Learned estimates of DFT results for possibly hypothetical materials:

ML-r2SCAN gives calcium indate (CaIn2O4) [P4122, No. 91] a largest thin-film piezoelectric coefficient e31,f of 0.0161 C/m2.
ML-r2SCAN predicts that Ba4Zr4O11 [P1, No. 1] has a largest thin-film piezoelectric coefficient e31,f of 0.88 C/m2.
ML-r2SCAN gives CuSiBiSe [R3m] a largest thin-film piezoelectric coefficient e31,f of 0.213 C/m2.
ML-r2SCAN gives Mn2InAlSe2S2 [P1, No. 1] a largest thin-film piezoelectric coefficient e31,f of 0.321 C/m2.
ML-r2SCAN gives potassium calcium carbonate fluoride (KCa(CO3)F) [P-6c2, No. 188] a largest thin-film piezoelectric coefficient e31,f of 0.222 C/m2.
ML-r2SCAN predicts that KAgAs6O10 [P-4m2, No. 115] has a largest thin-film piezoelectric coefficient e31,f of 0.38 C/m2.
ML-r2SCAN gives CaZrSi3O9 [P-6c2, No. 188] a largest thin-film piezoelectric coefficient e31,f of 0.117 C/m2.
ML-r2SCAN gives NdBiO3 [R3c, No. 161] a largest thin-film piezoelectric coefficient e31,f of 4.4 C/m2.
ML-r2SCAN predicts that HfAuIn [F-43m, No. 216] has a largest thin-film piezoelectric coefficient e31,f of 0.217 C/m2.
ML-r2SCAN predicts that LuNbGe2O8 [I-43m, No. 217] has a largest thin-film piezoelectric coefficient e31,f of 0.55 C/m2.
ML-r2SCAN gives K2RaP4O12 [I-4, No. 82] a largest thin-film piezoelectric coefficient e31,f of 0.275 C/m2.
ML-r²SCAN+rVV10 and r²SCAN predicts that Rb4Te3S3 [P1, No. 1] has a largest thin-film piezoelectric coefficient e31,f of 0.244 C/m2.
ML-r²SCAN+rVV10 and r²SCAN gives ZrTl2Sn3Se3S5 [P1, No. 1] a largest thin-film piezoelectric coefficient e31,f of 0.48 C/m2.
ML-r2SCAN gives ZnBe7O8 [P3m1, No. 156] a largest thin-film piezoelectric coefficient e31,f of 0.271 C/m2.
ML-r2SCAN predicts that Al3VO7 [Pm, No. 6] has a largest thin-film piezoelectric coefficient e31,f of 0.74 C/m2.
ML-r²SCAN+rVV10 and r²SCAN gives Ga8SbAs7 [C2] a largest thin-film piezoelectric coefficient e31,f of 0.265 C/m2.